Estimates, from a fitted model

# ML-estimated total thermal conductivity [W/(cm K)]
As0.95P0.05 is 0.0398
NaRhSe2 is 0.0272
BaIn2SiSe6 is 0.0054
In0.2Ga0.8Sb is 0.083
Sb2Pt4S13 is 0.116
Y0.09Al0.91N is 0.074
LiSc(WO4)2 is 0.0329
Sr3Ru2NaO9 is 0.0208
KSbO2 is 0.0201
Pr0.95La0.05P is 0.0283
InGaP1.7As0.3 is 0.083
RuP3 is 0.225
AgBiZn (F-43m) is 0.214
Zr9Pt2Sn4 is 0.056
Ba3Te2S7 is 0.0105
PAuO4 is 0.072
LuPdP (F-43m) is 0.0340
Na2Cd5Sn3 is 0.171
CBr3 is 0.0153
BaMg2As2 is 0.0495
CsY(WO4)2 is 0.0252
Mo2Pd3Se8S2 is 0.0329
CsY3F10 is 0.0225
SrOs2P2 is 0.188